Output of a DFT surrogate for possibly hypothetical materials.

Within ML-r²SCAN+U, Ca2NiO4 in Imma (at 300 K) is found to have an isotopically pure lattice thermal conductivity of 9.7 W/m·K.

Within ML-r2SCAN, KY(TeO3)2 in Pnma is found to have an isotropic average of the lattice thermal conductivity tensor at 300 K without isotopic disorder (phonon Boltzmann equation, r2SCAN meta-GGA) of 1.02 W/m·K.

Sc2SeSO in P-4m2 (evaluated at temperature T = 300 K) was studied in ML-r²SCAN+rVV10, where its isotopically pure lattice thermal conductivity equals 8.8 W/m·K.

Within ML-r²SCAN+U, BaCoSnF6 in P-1 (evaluated at temperature T = 300 K) is found to have an isotopically pure lattice thermal conductivity of 0.98 W/m·K.

Be19SiS19 in P3 (at 300 K) was studied in ML-r2SCAN, where its isotopically pure lattice thermal conductivity equals 36 W/m·K.

Within ML-r2SCAN, Mg2Sc3TiS8 in R-3m (evaluated at temperature T = 300 K) is found to have an isotopically pure lattice thermal conductivity of 8.6 W/m·K.

Within ML-r2SCAN, MgPtTeO6 in P42nm (evaluated at temperature T = 300 K) is found to have an isotopically pure lattice thermal conductivity of 27.3 W/m·K.

BaSrGe in Pnma (evaluated at temperature T = 300 K) was studied in ML-r2SCAN, where its isotopically pure lattice thermal conductivity equals 1.03 W/m·K.

CsDySnSe4 in P212121 (temperature: 300) was studied in ML-r²SCAN+rVV10, where its isotropic average of the lattice thermal conductivity tensor at 300 K without isotopic disorder (phonon Boltzmann equation, r2SCAN meta-GGA) equals 0.64 W/m·K.

Within ML-r2SCAN, Bi2OS2 in P21/c (at 300 K) is found to have an isotopically pure lattice thermal conductivity of 1.46 W/m·K.

Y4Po3O12 in P-1 was studied in ML-r2SCAN, where its isotropic average of the lattice thermal conductivity tensor at 300 K without isotopic disorder (phonon Boltzmann equation, r2SCAN meta-GGA) equals 2.53 W/m·K.

SrSb2 in P21/c (at 300 K) was studied in ML-r²SCAN+rVV10, where its isotopically pure lattice thermal conductivity equals 0.87 W/m·K.